Machine-learning estimates, not calculations

LaS(100) [Fm-3m] on a LiI(110) [Fm-3m] substrate was studied in ML-predicted r2SCAN+rVV10 (remark: this method failed a lab check: work of separation), where its interface separation energy equals 0.43 J/m2.